Estimates, from a fitted model

Columns: ML-estimated band gap [eV]; ML-estimated static relative permittivity; ML-estimated fusion temperature [K]; ML-estimated formation enthalpy [eV/at.]; ML-estimated high-frequency relative permittivity
MoFe2O5 = 1.73 12.7 1434 -1.77 4.80
KCuP3O9 (P-6c2, no. 188) = 3.36 5.6 1090 -2.25 2.55
CuAg6C6BrNO4 = 2.25 8.8 861 -0.16 4.64
Cd0.08Zn0.92Se = 2.55 9.0 1620 -0.85 6.0
Al1.99Ga0.01O3 = 8.77 10.0 2219 -3.48 3.02
Ag6VS5Cl = 1.36 11.4 987 -0.37 6.7
MnAs2Ge = 0.85 16.1 1016 -0.18 13.0
In1.6Au0.3S2.7 = 1.63 14.9 1279 -0.64 6.8